| Compound | Space group | System | Method | Remark | Result |
|---|---|---|---|---|---|
| Ni(111) on CaTiO3(100) (orthorhombic perovskite structure) | - | - | ML-r2SCAN+rVV10 with HSE06 band edges | - | ΦBn 0.24 eV |
| PaTi2Cd2InO10 | P21/c | - | ML-r2SCAN meta-GGA | - | clamped-ion permittivity ε∞ computed with the r2SCAN functional 5.29 |
| KTaO3/LaAl0.5In0.5O3 on NaNbO3(001) | - | - | an ML model of a dielectric-dependent hybrid + spin-orbit coupling | this method failed a lab check | conduction band offset Ec(LaAl₀.₅In₀.₅O₃) − Ec(KTaO₃) 2.75 eV |
| Cd0.25Mg0.75S/In0.4375Al0.1875Ga0.375As0.6875Sb0.3125 on InP(110) | - | - | ML-HSE06 + spin-orbit coupling | this method failed a lab check | valence band offset Ev(Cd₀.₂₅Mg₀.₇₅S) − Ev(In₀.₄₃₇₅Al₀.₁₈₇₅Ga₀.₃₇₅As₀.₆₈₇₅Sb₀.₃₁₂₅) -2.28 eV |
| LaWO4F | P21/c | - | ML-r2SCAN meta-GGA | - | effective mass of holes 4.6 m0 |
| Rh₉Sn₂In₅Zn₄Sc₂ | #139 | - | ML-r2SCAN meta-GGA | - | formation energy from the elements -0.56 eV per atom |
| TiNb3Ga2N2 | P-6m2 | - | ML-r2SCAN+rVV10 | - | estimated energy band gap 0.00 eV |
| SrC₂S₄(100) surface | #53 | from the bulk band edges | ML-HSE06 hybrid DFT | - | valence band maximum below the vacuum level 6.52 eV |
| W₂Ho₂C₃ | #12 | - | ML-r2SCAN, quasi-harmonic to first order | - | mean linear thermal expansion coefficient at room temperature from r2SCAN 5.3 ppm/°C |
| C7H9NO2S | Pca21 | (010) surface | ML-r2SCAN+rVV10 | - | E_surf 0.11 J/m2 |
| Sr₃B₂Se₆ | #12 | - | ML-r2SCAN+rVV10 | - | estimated energy band gap 1.91 eV |
| PtTi₂B₃ | #164 | - | ML-r2SCAN meta-GGA | - | ħω_p 3.32 eV |